Machine-learning estimates, not calculations

I4/m Hf5Te4(110) on I4/mmm VNi3(001) by estimated r2SCAN+rVV10 -> work of separation 2.52 J/m²
Ti2C(111) (Fd-3m)/K3Sb(0001) (P6_3/mmc) stack by estimated r2SCAN+rVV10 (remark: this method failed a lab check: work of separation) -> work of separation 0.83 J/m²
Nb(110) (Im-3m)/NbP(001) (I4_1md) stack by estimated r2SCAN+rVV10 -> work of separation 4.64 J/m²